Estimated by a model fitted to DFT

bulk hexagonal BN, Zn substituting for B and Ga substituting for B side by side by ML-predicted HSE06 (remark: shallow levels aren't counted) → 0/-1 level, VBM-referenced 1.89 eV
α-Al2O3, Cd_Al-Mg_Al complex by ML-HSE06 (remark: shallow levels aren't counted) → transition level above valence band (0/-1) 0.94 eV
wurtzite AlN, complex of an empty Al lattice site and the As_Al substitutional defect at nearest-neighbour separation by ML-estimated HSE06 (remark: shallow levels aren't counted) → 0/-1 level, VBM-referenced 2.02 eV
HfO2 (space group Pca21), W_Hf substitutional defect immediately neighbouring the Cu_i defect by ML-estimated HSE06 (remark: shallow levels aren't counted) → -5/-7 ionization level above the VBM 6.06 eV
4H-SiC, Cl-on-C substitution with Au at a site normally held by Si as its nearest neighbour by estimated HSE06 (remark: shallow levels aren't counted) → thermodynamic +1/0 level above the valence band 1.73 eV